Estimates for ideal, clean interfaces

ML-r²SCAN+rVV10 run on Ti8C5(01-12)/tetragonal GeO2(100) interface (remark: this method failed a lab check: work of separation) finished: ideal work of separation = 2.7 J/m²
ML-r²SCAN+rVV10 run on Cmcm Hf3AlN(010) on P-3m1 Ti2O(10-10) finished: ideal work of separation = 4.05 J/m²
ML-r²SCAN+rVV10 run on TmMg(110)/ScSe(100) interface finished: ideal work of separation = 1.48 J/m²
ML-r²SCAN+rVV10 run on Pnma ZrPtGe(001) on Fm-3m Ac(111) finished: ideal work of separation = 3.02 J/m²
ML-r²SCAN+rVV10 run on GdSb(100)/LiZn(100) interface finished: ideal work of separation = 1.73 J/m²
ML-r²SCAN+rVV10 run on Cu(110)/GdTaO4(001) interface (remark: this method failed a lab check: work of separation) finished: ideal work of separation = 1.07 J/m²
ML-r²SCAN+rVV10 run on RhSi(111)/ZrTe2(0001) interface finished: ideal work of separation = 1.46 J/m²
ML-r²SCAN+rVV10 run on Fm-3m PbF2(110) on I-42d CdSnP2(101) finished: ideal work of separation = 0.58 J/m²
ML-r²SCAN+rVV10 run on Hf5Ge3(10-10)/Bi2SiO5(110) interface (remark: this method failed a lab check: work of separation) finished: ideal work of separation = 3.36 J/m²
ML-r²SCAN+rVV10 run on Zr(0001)/LaGaO3(110) interface (remark: this method failed a lab check: work of separation) finished: ideal work of separation = 2.77 J/m²
ML-r²SCAN+rVV10 run on ZrRu(110)/Os(0001) interface finished: ideal work of separation = 4.91 J/m²
ML-r²SCAN+rVV10 run on La2BiO2(103)/ZrTe3(001) interface finished: ideal work of separation = 0.8 J/m²